{"compound": "K3LuV2O8", "space_group": "P21/m", "system": "temp. 300 K", "method": "ML-r²SCAN", "isotopically pure lattice thermal conductivity [W m-1 K-1]": 1.04}